Machine-learning estimates for possibly hypothetical materials (not calculations):

## orthorhombic MnB2 (manganese diboride) (space group #62), (100) face
an ML model of the study of adsorption in HSE06+D4 (starting from r2SCAN's structures) results
S adsorption energy (HSE06+D4): -2.39 eV

## rhombohedral Pt2Fe5(11-20) surface (space group #166)
an ML model of the study of adsorption in HSE06 (starting from r2SCAN+rVV10's structures) results
O adsorption energy (HSE06): -0.72 eV

## tetragonal NbZrHf2N(001) surface (space group #123)
an ML model of the study of adsorption in HSE06+D4 (starting from r2SCAN's structures) results
O adsorption energy (HSE06+D4): -3.08 eV

## cubic Mg23Sr6(100) surface (space group #225)
ML-RPBE results
*OH adsorption energy ΔE from RPBE: -1.95 eV

## orthorhombic Cu3ZrHf(110) surface (space group #63)
ML-RPBE results
*CO adsorption energy ΔE from RPBE: -2.01 eV

## orthorhombic Na4GeCl3(201) surface (space group #65)
ML-RPBE results
energy of sulfur adsorption with the revised Perdew–Burke–Ernzerhof (RPBE) functional: -0.60 eV

## cubic ReNbPt2(111) surface (space group #225)
ML-RPBE results
energy of hydrogen adsorption with the revised Perdew–Burke–Ernzerhof (RPBE) functional: -0.44 eV

## W3PtGa3 (space group Cmcm), (130) surface
ML-BEEF-vdW, on RPBE's structures results
ΔE_ads of H* (DFT, BEEF-vdW): -0.61 eV